Surrogate-model predictions

compound & method & work of separation [J m-2] \\
\hline
P42/ncm AuI(001) on Pm-3m SrTiO3(100) & estimated r2SCAN+rVV10 & 0.34 \\